Estimated by a model fitted to DFT

[estimated HSE06] alpha-GaN, 1NN complex of La substituting for Ga with the C-on-Ga substitution: binding energy evaluated at the conduction band's bottom = 1.04 eV
[surrogate HSE06] silicon, Sc_Si-N_i pair: binding energy for Sc_Si(-1) + N_i(+1) → Sc_Si–N_i(0) = 1.41 eV
[surrogate HSE06] cubic AlAs, one P atom in place of a host As atom immediately neighbouring one Fe atom in place of a host Al atom (remark: shallow levels aren't counted): transition level above valence band (0/-1) = 1 eV
[ML-HSE06] Ge in Fd-3m, Si on the Ge site paired with a Ge vacancy, q = -2, diamond-cubic: hopping barrier for long-range diffusion = 1.25 eV
[ML-predicted HSE06] monoclinic HfO2, nearest-neighbour pair of a single O vacancy and Ni at an interstitial site: E_B (neutral) = 1.09 eV
[ML-estimated HSE06] orthorhombic Si2N2O, +2 state of the interstitial Sn atom: activation energy for migration = 0.93 eV
[surrogate HSE06] Hf0.5Zr0.5O2 in hafnia's polar orthorhombic form, with Hf and Zr in alternate (001) planes, Co_i interstitial beside P substituting for Hf (remark: shallow levels aren't counted): ε(0/-1) referenced to the valence band edge = 4.28 eV
[estimated HSE06] h-BN in P63/mmc, first-neighbour pair formed by one Ta atom in place of a host B atom and one Li atom in an interstitial position: fixed-charge binding energy (q = +3) = -0.99 eV
[estimated HSE06] bixbyite In2O3, 1NN complex of the O interstitial with an interstitial F atom: charge-conserving binding energy for F_i(-1) + O_i(+1) → F_i–O_i(0) = 0.73 eV
[ML-HSE06] beta-Ga2O3 in C2/m, Si occupying one O site immediately neighbouring Fe at a site normally held by Ga: binding energy (positive if they attract) (Fermi level at the host's own trapped hole's level) = 0.37 eV
[surrogate HSE06] rhombohedral LaAlO3, Ag occupying one Al site immediately neighbouring Li on the La sublattice: equilibrium binding energy at mid-gap = -0.25 eV
[ML-HSE06] 4H-SiC in P63mc, P on C's site next to Re on Si's site: energy gain upon P_C(+1) + Re_Si(+2) → P_C–Re_Si(+3) = -0.69 eV
[ML-estimated r2SCAN] fcc Rh, He interstitial: energy barrier for diffusion (excluding formation) = 0.29 eV
[ML-predicted HSE06] monoclinic ZrO2, N_O-Co_i complex: binding energy (positive if they attract) (between neutral defects) = 3.02 eV
[ML-estimated HSE06] WS2 in P63/mmc, Sn atom at an interstitial site carrying total charge +2, bulk 2H: migration enthalpy = 1.52 eV
[ML-estimated HSE06] In0.5Ga0.5As, with In and Ga in alternate (001) planes (the real alloy is mostly random), Ca on Ga's site next to Ca on Ga's site: binding energy for E_F pinned at the valence band's top = -0.09 eV
[ML-HSE06] cassiterite (SnO2), Ag atom occupying a Sn site paired with a C atom occupying an O site: binding energy associated with Ag_Sn(-1) + C_O(+6) → Ag_Sn–C_O(+5) = 4.99 eV
[ML-estimated HSE06] hexagonal La2O3, nearest-neighbor pair of a Zr atom occupying a La site and S substituting for O: binding energy (positive if they attract) (between neutral defects) = 0.65 eV
[ML-predicted HSE06] rutile GeO2, Ca on Ge's site next to a vacancy of Ge (remark: shallow levels aren't counted): ε(+1/0) − E_V = 0.42 eV
[surrogate HSE06] diamond (C), H_i defect and an interstitial Cu atom on neighbouring sites: binding energy with the Fermi level at the valence band's top = -0.75 eV
[ML-predicted HSE06] wurtzite ZnO, Cu_i interstitial beside In substituting for Zn (remark: shallow levels aren't counted): +2/0 thermodynamic level (from VBM) = 2.52 eV
[surrogate r2SCAN] Al in Fm-3m, N_Al with a neighbouring V_Al, fcc: migration barrier = 1.47 eV
[ML-HSE06] 2H-WSe2, complex of a Cl atom occupying a Se site and substitutional Si on the Se sublattice: binding energy with pair and constituents neutral = 1.34 eV
[estimated HSE06] α-quartz SiO2, B-on-Si substitution with an extra O atom between lattice sites as its nearest neighbour: binding energy (positive if they attract) (B_Si(0) + O_i(+1) → B_Si–O_i(+1)) = 2.11 eV
[ML-estimated HSE06] molybdenite (MoS2) in P63/mmc, nearest-neighbour pair of the Si-on-S substitution and an extra Be atom between lattice sites (remark: shallow levels aren't counted): E(+1/0) − E_VBM = 0.3 eV
[ML-r2SCAN] rock-salt TiC, Sb_Ti–V_Ti pair: migration energy = 4.98 eV
[ML-HSE06] β-Si3N4, Sc substituting for Si with Na substituting for Si as its nearest neighbour: binding energy of the -1 complex = 0.5 eV
[surrogate HSE06] ZB InP, Al on In's site next to As on In's site: binding energy of the +1 complex = 0.02 eV
[surrogate r2SCAN] ZrSiO4 in I41/amd, migration of interstitial selenium, zircon-type, charge +4: diffusion barrier = 1.81 eV
[ML-predicted HSE06] InGaZnO4 in P2/m, single Zn vacancy directly beside Sn substituting for Zn, an ordered alloy (remark: shallow levels aren't counted): thermodynamic charge transition level (+1/0) from the valence band = 0.62 eV
[estimated r2SCAN] GaP in F-43m, W_Ga–V_Ga complex in the 0 charge state, zinc-blende: migration barrier = 2.34 eV
[ML-estimated HSE06] MgO in Fm-3m, Nb migration by the interstitial mechanism, rock-salt, charge +5: diffusion barrier = 3.48 eV